Estimates only: a machine-learned model predicted what each named method would give, and no value below is a calculation or measurement. Some random noise has been added.

Density functional theory with ML-r2SCAN puts the solute segregation energy (energy with the dopant at its preferred interface site less that with it in the semiconductor) for an extra Hf atom between lattice sites at the SiGe(001) face beneath a layer of La (remark: an idealized interface) at -1.94 eV.
With the ML-r2SCAN functional, the relaxed separation work for the Sn(100)/V-ended SrVO3(001) (cubic perovskite structure) boundary decorated with Mg at an areal density of 2.7 nm^-2 (remark: not checked against measurements) works out to 0.28 J/m².
At the ML-r2SCAN+rVV10 level, the interfacial work of separation (both surfaces relaxed, impurity retained by the one that binds it more strongly) for a film of In(101) on La2SiO5(-101) (X1 oxyorthosilicate structure) with F impurities at 1.3e15 cm⁻² at the interface (remark: this method failed a lab check: a work of adhesion's change between two substrates) is 1.25 J/m2.
When TiO2 (P42/mnm) containing F at a site normally held by O and Ag occupying one Ti site as nearest neighbours is treated with ML-HSE06, the pair dissociation energy (energy needed to split the neutral pair into isolated neutral defects) is about 3.6 eV.
If you need the impurity-modified work of separation for the Ru(0001)/B-ended NbB2(0001) (aluminium diboride structure) stack with F at 5.2 atoms per nm² between the layers (remark: this method has passed no lab check, and failed one on pairs that react), ML-r2SCAN+rVV10 gives about 1.4 J/m2.
Applied to N occupying one Si site at the junction of Ir2Si (Co2Si type) and SiGe(110) (remark: an idealized interface), ML-r2SCAN gives the dopant segregation energy as about -0.2 eV.
In this work, the impurity-modified work of separation for the Sr(111)/Al-ended Ti2AlC(0001) (211 MAX structure) interface with S at a coverage of 1.43 ML (remark: not checked against measurements) at the ML-r2SCAN level is about 0.7 J/m².
Checked the ML-HSE06 association energy (energy released on pairing, with all species neutral) for a single F interstitial and N at an interstitial site on neighbouring sites in zinc-blende InP and got 1.0 eV.
